| crystal | space group | system | theory | remark | result |
|---|---|---|---|---|---|
| Ra2NdTaO6 | Fm-3m | - | ML-r2SCAN meta-GGA | - | average electron effective mass 0.62 m0 |
| WZr8Mg2Y6 | #107 | - | ML-r2SCAN meta-GGA | - | estimated energy gap 0.00 eV |
| niobium oxynitride (NbON) | #29 | - | ML-r2SCAN+rVV10 | - | formation enthalpy -2.00 eV atom⁻¹ |
| DyCl3O9 | #10 | - | ML-r2SCAN+rVV10 | 4f levels left out | estimated energy gap 5.01 eV |
| interface of aluminum phosphide with In0.3125Ga0.6875As0.4375P0.5625 on Ge(110) | - | - | ML-HSE06 + SOC | this method failed a lab check | VBO (first layer − the second layer) -0.73 eV |
| amorphous La0.6Ga0.4O1.5 on GaSb | - | - | ML-r2SCAN with hybrid band edges | a learned potential made the glass; this method failed a lab check | CBO (insulator − the semiconductor) 1.87 eV |
| amorphous zirconia/crystalline WAlN2 interface | - | - | ML-r2SCAN meta-GGA | a learned potential made the glass | unrelaxed W_sep 3.04 J m-2 |
| TaLaSr2O6 | #7 | - | ML-r2SCAN meta-GGA | - | electronic part of the relative permittivity (εel) 4.04 |
| C4H3CuI2N2 | P212121 | - | ML-r2SCAN+rVV10, quasi-harmonic to first order | - | mean linear thermal expansion coefficient at 300 K from r2SCAN 21.1 ppm/K |
| CuS2Cl bilayer | - | - | ML-r2SCAN+rVV10 | this method failed a lab check | work of separation W_sep 0.273 J m-2 |
| SmPd6Y | #123 | (201) slab | an ML model of the study of adsorption in HSE06+D4 (starting from r2SCAN+rVV10's structures) | - | hydrogen adsorption energy E_ads at the HSE06-D4 level -0.96 eV |
| magnesium(0001) on top of Sc-terminated scandium diboride (11−21) | - | - | ML-r2SCAN+rVV10 | this method failed a lab check | W_sep 1.48 J m-2 |
| NbV3 | #223 | (321) slab | ML-r2SCAN meta-GGA | - | work function Φ 3.84 eV |
| Rb2MgSiO4 | I-4 | (100) surface | ML-RPBE | - | E_ads(H) from RPBE 0.47 eV |
| MnHfBi2O6 | #146 | - | ML-r2SCAN+U | - | effective mass (holes) 5.2 m0 |
| BiAg6F12 | #160 | - | ML-HSE06 hybrid DFT | - | estimated energy gap 0.00 eV |
| interface of InAs0.6875P0.3125 with InAs0.25P0.75 on InP(001) | - | - | ML-HSE06 + SOC | this method failed a lab check | VBO (first layer − the second layer) 0.27 eV |
| RuCaO5 | #194 | - | ML-HSE06 hybrid DFT | - | estimated energy gap 1.77 eV |
| amorphous Te88Zr12 oxide | - | - | ML-r2SCAN+rVV10 | a learned potential made the glass | tensile modulus 48.4 GPa |
| Co3GaVF14 | #65 | - | ML-r2SCAN+U | - | formation enthalpy -2.63 eV atom⁻¹ |
| HgK2Te | #225 | (110) slab | ML-r2SCAN+rVV10 | - | E_vac − E_VBM 3.94 eV |
| Ho6Co2Al | Immm | - | ML-r2SCAN meta-GGA | 4f levels left out | estimated energy gap 0.00 eV |
| amorphous Zn55Ta45 oxide | - | - | ML-r2SCAN+rVV10 | a learned potential made the glass | tensile modulus 92 GPa |
| silver aluminum sulfide (AgAlS2) | #33 | - | ML-r2SCAN meta-GGA | - | directionally averaged lattice thermal conductivity κl at 300 K for a monoisotopic composition (Peierls–Boltzmann equation, r2SCAN) 1.05 W/mK |
| HfCu2O5 | #12 | temperature: 300 | ML-r2SCAN meta-GGA | - | directionally averaged lattice thermal conductivity κl at 300 K for a monoisotopic composition (Peierls–Boltzmann equation, r2SCAN) 5.5 W/mK |
| SnPdSr | #189 | - | ML-r2SCAN meta-GGA | - | electron-phonon resistivity at 300 K 42.9 μΩ cm |
| Zn2GeTe4 | #121 | (101) slab | ML-r2SCAN+rVV10 | - | surface energy 0.45 J m-2 |
| niobium (Nb) | #191 | tantalum dissolved at low concentration | ML-r2SCAN meta-GGA | - | solution energy relative to the elemental solute 0.00 eV |
| RhGaAl2Mn2Sr16 | #12 | - | ML-GGA-PBEsol | - | bulk modulus B0 19.2 GPa |
| LaGa3(AlO3)4 | P42nm | - | ML-r2SCAN meta-GGA | without LO-TO splitting | highest Γ-point phonon frequency 811 cm⁻¹ |
| Mg15SnO16 | #65 | - | ML-r2SCAN, quasi-harmonic to first order | - | mean linear thermal expansion coefficient at 300 K from r2SCAN 12.1 ppm/K |
| 3C-SiC(001)/nickel monophosphide interface | - | - | ML-r2SCAN meta-GGA | - | interfacial energy γ 1.53 J m-2 |